Estimates, from a fitted model

Sample: MoFeAu. Known ML-estimated Young's modulus: 234 gigapascals.